1. amorphous Si92Al8 oxynitride with 28% N: ML-DFT (r2SCAN) (remark: a learned potential made the glass) low-frequency dielectric constant 5.28
2. interface between Pd2Si and F-terminated diamond(111): ML-r2SCAN with HSE06 band edges (remark: this method failed a lab check) electron barrier height 0.87 eV
3. orthorhombic PtHf3S6 [Pnma]: ML-DFT (r2SCAN) rigidity modulus 34.9 GPa
4. a-Si0.59S0.41: ML-r2SCAN+rVV10 (remark: a learned potential made the glass) density (d) 2.24 g cm⁻³
5. KGaH4 [Cmcm], (100) surface, from the bulk band edges: ML-DFT (r2SCAN) valence band maximum below the vacuum level 6.57 eV
6. hexagonal zirconium [P6_3/mmc], (10-11) face: ML-r2SCAN+D4 surface formation energy 1.88 J m-2
7. monoclinic C13H16BNO2 [C2/c]: ML-r2SCAN+rVV10 E_f -0.23 eV per atom
8. orthorhombic Te2SO7(010) on top of cubic Bi4Si3O12(110): ML-r2SCAN+rVV10 (remark: this method failed a lab check) ideal work of separation 0.26 J m-2
9. cubic Nb3Hf2WC [Fd-3m]: ML-r2SCAN, quasi-harmonic to first order α_V/3 at 300 K (r2SCAN) 5.5 ×10⁻⁶ K⁻¹
10. orthorhombic LaRhZnIn3 [Pmma]: ML-hybrid DFT (HSE06) estimated band gap E_g 0.00 eV
11. rhombohedral Sc7VO4 [R3m]: ML-DFT (PBEsol) E_f -1.98 eV per atom
12. orthorhombic Zr2Se(010) on top of cubic CaO(100): ML-r2SCAN+rVV10 with HSE06 band edges (remark: this method failed a lab check) electron barrier height 1.18 eV
13. tetragonal Ba3Fe2O6 [I4_1md]: ML-r2SCAN+U E_f -2.45 eV per atom
14. NaTaO3/SrHf0.75Ti0.25O3 heterojunction, coherently strained to (001)-oriented CaHfO3: an ML model of a dielectric-dependent hybrid+SOC (remark: this method failed a lab check) CBO (second layer relative to the first layer) 0.62 eV
15. amorphous C67Mg25Y8 oxide: ML-r2SCAN+rVV10 (remark: a learned potential made the glass) density (d) 3.17 g cm⁻³
16. monoclinic Lu4TlIn3N8 [P2_1], (10-2) face, from the bulk band edges: ML-DFT (r2SCAN) valence band maximum below the vacuum level 4.50 eV
17. face-centered cubic Al(111) on top of orthorhombic inverse perovskite Sr3SiO(100): ML-r2SCAN+rVV10 (remark: this method failed a lab check) ideal work of separation 1.02 J m-2
18. amorphous silicon aluminum yttrium oxynitride (Si0.45Al0.45Y0.1O1.255N0.314): ML-DFT (r2SCAN) (remark: a learned potential made the glass) estimated bandgap with tail states 3.64 eV
19. amorphous C71W29 oxide: ML-DFT (r2SCAN) (remark: a learned potential made the glass) low-frequency dielectric constant 7.22
20. SrHfO3/Sr0.5Ca0.5Zr0.5Hf0.5O3 heterojunction, coherently strained to (001)-oriented NdScO3: an ML model of a dielectric-dependent hybrid+SOC (remark: this method failed a lab check) VBO (first layer relative to the second layer) 0.02 eV
21. ReC [Pmmn], (010) surface: ML-DFT (r2SCAN) surface formation energy 3.44 J m-2
22. Sr0.5Pb0.5ZrO3/BaSnO3 heterojunction, coherently strained to (001)-oriented BaSnO3: an ML model of a dielectric-dependent hybrid+SOC (remark: this method failed a lab check) VBO (first layer relative to the second layer) 1.30 eV
23. orthorhombic Hf3Te2MoB4 [Cmm2], (010) face: ML-DFT (r2SCAN) surface formation energy 0.07 J m-2
24. orthorhombic Pd3InAs3 [Pmn2_1], (010) face: ML-r2SCAN+rVV10 E_vac − E_F 4.83 eV